ZnF₂(110) (P4₂/mnm); ML-r²SCAN; VBM depth below vacuum 8.5 eV
TiMo7 (P4/mmm), (112) surface; ML-r²SCAN+rVV10; vacuum work function 4.6 eV